Estimated by a model fitted to DFT

crystal  method  remark  work of separation [J/m²]
ZrB2(10-11) grown on tetragonal GeO2(110)  ML-predicted r2SCAN+rVV10  this method failed a lab check: work of separation  1.71
ZnTiO3(0001)–Pd(111) interface  ML-predicted r2SCAN+rVV10  this method failed a lab check: a work of adhesion's change between two substrates  1.26
I4/mcm Ni2B(110) on I4/mmm NbPd3(101)  ML-predicted r2SCAN+rVV10  -  5.18
I-42m Cu2WS4(001) on Ibam Na3AgO2(001)  ML-predicted r2SCAN+rVV10  -  0.4
SrO(001)–Cd(0001) interface  ML-predicted r2SCAN+rVV10  this method failed a lab check: a work of adhesion's change between two substrates  0.72
ferroelectric orthorhombic ZrO2(100) grown on KI(100)  ML-predicted r2SCAN+rVV10  -  0.45
Ni3S2(10-11) grown on InGaN2(100) [wurtzite (11-20)]  ML-predicted r2SCAN+rVV10  this method failed a lab check: work of separation  1.84
I-42d CdSiAs2(110) on Pnma GeS(100)  ML-predicted r2SCAN+rVV10  -  0.3
IrO2(100)–Pt(111) interface  ML-predicted r2SCAN+rVV10  this method has passed no lab check, and failed one on pairs that react  2.5
VB2(10-11) grown on P2O5(100)  ML-predicted r2SCAN+rVV10  this method failed a lab check: work of separation  0.4
Hf2Te(100) grown on TaTe2(20-1)  ML-predicted r2SCAN+rVV10  -  1.15
Ni3S2(01-12) grown on Ag(110)  ML-predicted r2SCAN+rVV10  -  2